Estimates, from a fitted model

ML-estimated band gap [eV]
AsO: 3.34
In₃Ba₃PI₂O₉: 3.29
Sr₂CuCl₁.₈Ag₀.₂O₂: 1.96
Ga₁.₉₆In₀.₀₄Te₃: 1.13
Al₀.₉₅Ga₀.₀₅N: 5.88
I4̄ HgAg₂SiTe₄: 0.90
Zr₂.₈₆N₂.₆₃O₁.₃₇: 2.92
Ba3InO4Br: 3.66